ML-r2SCAN+rVV10 with HSE06 band edges predicts that interstitial H in Na2AuSb (space group Cmcm) (in the growth that favours it most) (remark: further charges may be stable) has a formation energy with Fermi level in mid gap of 1.4 eV.
an ML model of the study of a defect (r2SCAN+rVV10, against HSE06's band edges) predicts that Al on Sr's site in SrAsP2 (space group C2/m) (remark: further charges may be stable) has a defect's formation energy in mid-gap, under the growth that favours it of 2.0 eV.
ML-r2SCAN+rVV10 with HSE06 band edges gives In vacancy in LaIn7Se20 (space group Cm) (in the growth that favours it most) (remark: further charges may be stable) a formation energy with Fermi level in mid gap of 0.8 eV.
an ML model of the study of a defect (r2SCAN, against HSE06's band edges, with one trapped carrier's self-interaction removed) predicts that Zn_{Al} in In2AlP3 (space group I-4m2, tetragonal) (remark: further charges may be stable) has a defect's formation energy in mid-gap, under the growth that favours it of 0.0 eV.
ML-r2SCAN with HSE06 band edges predicts that interstitial Li in BiRhSe (space group P213) (in the growth that favours it most) (remark: further charges may be stable) has a formation energy with Fermi level in mid gap of 0.8 eV.
ML-r2SCAN with HSE06 band edges gives Ga_{Li} in LiGaMo3O8 (space group P3m1, trigonal) (at the defect's most favorable μ limit) (remark: further charges may be stable) a formation energy with Fermi level in mid gap of 0.9 eV.
ML-r2SCAN with HSE06 band edges predicts that Na on Ca's site in CaMgGe (space group Pnma) (in the growth that favours it most) (remark: further charges may be stable) has a formation energy with Fermi level in mid gap of -0.1 eV.
ML-r2SCAN+rVV10 with HSE06 band edges gives a substitutional Dy impurity at the Cu site in ScCuBaTe₂Se (space group Cmcm, #63) (under the most favorable growth conditions for the defect) (remark: further charges may be stable) a formation energy with Fermi level in mid gap of 2.5 eV.
an ML model of the study of a defect (r2SCAN+rVV10, against HSE06's band edges) gives H_{i} in Ge4PSe4S3 (space group Pnna, orthorhombic) (remark: further charges may be stable) a defect's formation energy in mid-gap, under the growth that favours it of 1.3 eV.
an ML model of the study of a defect (r2SCAN, against HSE06's band edges) gives Al_{i} in In2SiO5 (space group C2/m, monoclinic) (remark: further charges may be stable) a defect's formation energy in mid-gap, under the growth that favours it of 0.2 eV.
an ML model of the study of a defect (r2SCAN, against HSE06's band edges) predicts that W_{Nb} in Sc11Nb3O24 (space group P1, triclinic) (remark: further charges may be stable) has a defect's formation energy in mid-gap, under the growth that favours it of -1.3 eV.
ML-r2SCAN with HSE06 band edges predicts that Mg_{Al} in Ba3Al2F12 (space group Pnnm, orthorhombic) (at the defect's most favorable μ limit) (remark: further charges may be stable) has a formation energy with Fermi level in mid gap of -1.5 eV.